LuRu2Si2 [I4/mmm]
functional: ML-r²SCAN
solar absorptance of an opaque sample: 46.8 %

YLa5S5 [C2/m]
functional: ML-r2SCAN+rVV10
solar absorptance of an opaque sample: 42.5 %

In3Al4As2 [Pc]
functional: ML-r²SCAN
solar absorptance of an opaque sample: 34.2 %

Sc2Mg10Y3Ba5Ge5 [I4mm]
functional: ML-r²SCAN
solar absorptance of an opaque sample: 47.0 %

Co3Rh3Si2 [Pmmm]
functional: ML-r²SCAN
solar absorptance of an opaque sample: 40.9 %

Sc4Al2GaPd6 [P-1]
functional: ML-r²SCAN
solar absorptance of an opaque sample: 41.9 %

YPtGa6 [P4/mmm]
functional: ML-r²SCAN
solar absorptance of an opaque sample: 35.7 %

Ga4CuZn3Sr2 [P1]
functional: ML-r²SCAN
solar absorptance of an opaque sample: 34.2 %